crystal  space group  functional  maximum d33 over all directions [pC/N]
K3VO2(SeO4)2  No. 4  ML-DFT (r2SCAN)  7.5
Li2ZnGeO4  No. 31  ML-DFT (r2SCAN)  8.0
Na2NiSe2  No. 36  ML-DFT (r2SCAN)  4.2
LaYMoO6  No. 149  ML-DFT (r2SCAN)  6.9
GdGe3N5  P212121  ML-DFT (r2SCAN)  3.4
Sr3Cr2CaO9  No. 5  ML-r2SCAN+U and HSE06  5.8
BaCa2In6O12  P-6  ML-DFT (r2SCAN)  1.8
MnVAsO6  No. 102  ML-r2SCAN+U and HSE06  1.1
ordered BeTe0.75S0.25  No. 99  ML-r2SCAN+rVV10 and r2SCAN  2.9
BaSrZnSb2  Cmc21  ML-r2SCAN+rVV10 and r2SCAN  45.9
AlSb2S3Br3  P222  ML-r2SCAN+rVV10 and r2SCAN  4.8
Cs2Al2Si3O10  No. 43  ML-DFT (r2SCAN)  5.5
Rb3La(NbO4)2  P21  ML-DFT (r2SCAN)  9.5
Mg4Se3O  No. 31  ML-r2SCAN+rVV10 and r2SCAN  12.8
Cd3Te2S  P3m1  ML-r2SCAN+rVV10 and r2SCAN  5.0
CrGaO3  No. 185  ML-DFT (r2SCAN)  1.6
Ba6La2Ni5Mo2O22  R32  ML-r2SCAN+U and HSE06  4.9
LiInHg3Se11  No. 113  ML-r2SCAN+rVV10 and r2SCAN  10.3
AgCdPS4  No. 7  ML-DFT (r2SCAN)  7.5
Ba3Ca3Bi8O18  R32  ML-DFT (r2SCAN)  6.9
Po3Se5S2  No. 19  ML-r2SCAN+rVV10 and r2SCAN  5.5
TlSc(PO4)2  No. 119  ML-DFT (r2SCAN)  1.8
ordered Sr0.5Ca0.5Te0.5S0.5  No. 4  ML-r2SCAN+rVV10 and r2SCAN  2.1
SiGeSe4  P-42c  ML-r2SCAN+rVV10 and r2SCAN  1.8